Rough figures, taken from calculations and perturbed at random.

For the Fᵢ–La_{Zr} center in baddeleyite (ZrO₂) (remark: F_i can rearrange into a lower defect), the binding energy (positive if they attract) (La_Zr(-1) + F_i(-1) → La_Zr–F_i(-2)) expected from approximate DFT-r2SCAN is 0.90 eV.
For the V_{O}–Zr_{La} center in A-type La₂O₃, we find the approximate DFT-HSE06 binding energy (positive if they attract) (Zr_La(+1) + v_O(+1) → Zr_La–v_O(+2)) to be about 0.07 eV.
The binding energy (positive if they attract) (Fermi level at the conduction band's bottom) obtained with approximate DFT-HSE06 for Ti on Hf's site next to Y on Hf's site in HfSiO4 (I41/amd) is about -1.03 eV.
For a system consisting of the Hᵢ–N_{O} center in hexagonal La₂O₃ (P3̄m1) (remark: the host may rearrange around N_O–H_i(+6); N_O–H_i(+6) may not be converged; the host may rearrange around N_O(+5); N_O(+5) may not be converged), the approximate PBE0 binding energy (positive if they attract) (N_O(+5) + H_i(+1) → N_O–H_i(+6)) is -0.43 eV.
Checked the approximate PBE0 binding energy (positive if they attract) (Al_Sc(0) + v_Sc(+1) → Al_Sc–v_Sc(+1)) for Al on Sc's site next to a vacancy of Sc in cubic Sc2O3 (Ia-3) (remark: the host may rearrange around Al_Sc–v_Sc(+1); the host may rearrange around v_Sc(+1)) and got 0.6 eV.
If approximate DFT-HSE06 is used for a vacancy of O next to interstitial H in cubic Y2O3 (Ia-3), the resulting binding energy (positive if they attract) (v_O(+2) + H_i(+1) → v_O–H_i(+3)) is -0.37 eV.
Property: binding energy (positive if they attract) (F_O(+1) + H_i(+1) → F_O–H_i(+2)); system: F on O's site next to interstitial H in Si2N2O (Cmc21); approximate PBE0 value: about -1.21 eV.
This section concerns S on O's site next to W on Hf's site in monoclinic HfO2 (P21/c) (remark: some electrons of S_O–W_Hf(-3) may be the host's own; some electrons of W_Hf(-3) may be the host's own; a level of S_O–W_Hf may be missing), whose binding energy (positive if they attract) (S_O(0) + W_Hf(-3) → S_O–W_Hf(-3)) in approximate DFT-HSE06 is about 1.46 eV.
Modelling N on O's site next to N on O's site in rutile SnO2 (P42/mnm) with approximate PBE0, one finds that the binding energy (positive if they attract) (N_O(-1) + N_O(-1) → N_O–N_O(-2)) is -0.46 eV.
